These calculated values have been blurred a little, so none is exact

## m-zirconium oxide, Nb–C defect pair (Nb_Zr–C_O)
approximate DFT-HSE06 results
charge-state transition level (3+/1-) referenced to the VBM: 2.38 eV